Machine-learning estimates, not calculations

surrogate HSE06 run on baddeleyite-type HfO2, V_Hf defect as a nearest neighbour of K at a site normally held by Hf finished: binding energy for K_Hf(-1) + v_Hf(0) → K_Hf–v_Hf(-1) = 2.52 eV
ML-HSE06 run on Ge-I, nearest-neighbour configuration of the Te_Ge substitutional defect and the N_i defect finished: pair binding energy (Te_Ge(+2) + N_i(-1) → Te_Ge–N_i(+1)) = 1.09 eV
ML-HSE06 run on monoclinic O₂Zr, complex formed by a Ga-for-Zr substitution and vanadium at an interstitial site finished: binding energy (neutral defects, positive = bound) = 4.22 eV
ML-estimated HSE06 run on Hf0.5Zr0.5O2 in hafnia's polar orthorhombic form, with Hf and Zr in alternate (001) planes, nearest-neighbor pair of a scandium atom occupying a hafnium site and phosphorus replacing a hafnium atom finished: binding energy (positive if they attract) (Fermi level at the host's own trapped hole's level) = 0.19 eV
estimated HSE06 run on 4H-SiC in P63mc, interstitial Li atom immediately neighbouring P substituting for Si finished: fixed-charge binding energy (q = +2) = -0.43 eV
ML-predicted HSE06 run on rutile GeO2 in P42/mnm, empty Ge lattice site in the first coordination shell of the Li_i defect finished: energy released by the reaction v_Ge(0) + Li_i(+1) → v_Ge–Li_i(+1) = 1.51 eV
estimated HSE06 run on α-Al2O3, Lu on the Al site beside Hf at an Al site finished: association energy for Hf_Al(-1) + Lu_Al(0) → Hf_Al–Lu_Al(-1) = 0.95 eV
ML-estimated HSE06 run on alpha-GaN, Cl_i-Ni_i pair finished: binding energy of the pair in charge state +3 = -0.68 eV
surrogate HSE06 run on wurtzite ZnO, Ga on the O sublattice as a nearest neighbour of substitutional B on the Zn site finished: complex binding energy with E_F at the valence band's top = 0.02 eV
surrogate HSE06 run on α-quartz SiO2 in P3221, Ge at a site normally held by Si as a nearest neighbour of Cu at an interstitial site finished: charge-neutral pair binding energy = 1.27 eV
ML-predicted HSE06 run on bixbyite In2O3, nearest-neighbour pair of a single Lu atom replacing In and substitutional Al on the In site finished: neutral binding energy = 0.02 eV
surrogate HSE06 run on 2H-AlN, substitutional Ti on the Al site as a nearest neighbour of O at an interstitial site finished: binding energy (positive if they attract) (between neutral defects) = 1.2 eV
ML-estimated HSE06 run on zinc-blende ZnSe, In_Zn-V_Zn pair finished: binding energy evaluated at mid-gap = 0.85 eV
ML-estimated HSE06 run on diamond cubic Si in Fd-3m, S_Si-Fe_i complex finished: binding energy (positive if they attract) (between neutral defects) = 0.96 eV
ML-estimated HSE06 run on cubic BN, complex of S replacing a N atom and Y on the B site finished: association energy for S_N(+1) + Y_B(0) + e⁻ → S_N–Y_B(0) = 0.12 eV
surrogate HSE06 run on MgO in Fm-3m, calcium atom occupying a magnesium site next to an extra, interstitial nickel atom finished: fixed-charge binding energy (q = +1) = 0.07 eV
ML-HSE06 run on ZB GaAs, Se_As-Sn_Ga complex finished: binding energy (Fermi level at the conduction band's bottom) = 0.16 eV
ML-predicted HSE06 run on cubic InP in F-43m, vacancy on the In sublattice adjacent to F at a site normally held by P finished: neutral binding energy = 3.28 eV
ML-HSE06 run on bixbyite Y2O3, Ga atom occupying an Y site paired with a vacancy on the Y site finished: stabilization energy of the pair in Ga_Y(0) + v_Y(-1) → Ga_Y–v_Y(-1) = 1.03 eV
ML-predicted HSE06 run on zinc-blende BAs, Ag on B's site next to Si on As's site finished: binding energy (attraction positive) for Ag_B(+1) + Si_As(-1) + h⁺ → Ag_B–Si_As(+1) = 1.07 eV
ML-predicted HSE06 run on C in Fd-3m, Li at an interstitial site directly beside Ga occupying one C site finished: binding energy (positive if they attract) (Ga_C(0) + Li_i(+1) → Ga_C–Li_i(+1)) = 1.25 eV
ML-estimated HSE06 run on β-Ga2O3, one Li atom in an interstitial position next to the Li_i defect finished: binding energy (positive if they attract) (Fermi level at mid-gap) = -0.19 eV
ML-predicted HSE06 run on ceria (CeO2) in Fm-3m, aluminum substituting for cerium next to a scandium atom occupying a cerium site finished: binding energy of the pair in charge state -2 = 0.21 eV
ML-predicted HSE06 run on GaSb-I, Ge substituting for Ga as a nearest neighbour of an extra Cl atom between lattice sites finished: binding energy (positive if they attract) (Fermi level at the valence band's top) = -0.17 eV